Surrogate-model predictions

Task: estimate the estimated r²SCAN+rVV10 result for HfB2(0001) on a GdAlO3(110) substrate (remark: this method failed a lab check: work of separation).
Answer: separation work 2.7 J/m2

Q: What does estimated r²SCAN+rVV10 give for GaF3(11-20) on a monoclinic ZrO2(110) substrate?
A: The separation work is 1.8 J/m2.

Q: What does estimated r²SCAN+rVV10 give for Fm-3m Co2FeSi(111) on P213 PtAl(111)?
A: The separation work is 4.5 J/m2.

Q: What does estimated r²SCAN+rVV10 give for Dy(10-10) on a ScPt(110) substrate?
A: The separation work is 2.5 J/m2.